Surrogate-model predictions for possibly hypothetical materials

[ML-DFT-HSE06] In2(Zn2O4)(SeO3)2·4H2O (P-1): estimated band gap E_g = 4.93 eV
[ML-DFT-HSE06] In2Po5 (C2/m): estimated band gap E_g = 0.60 eV
[ML-DFT-HSE06] Ca4NbO14Ta3 (R-3m): estimated band gap E_g = 4.07 eV
[ML-DFT-HSE06] K3O3Ru (P4_2/mnm): estimated band gap E_g = 2.72 eV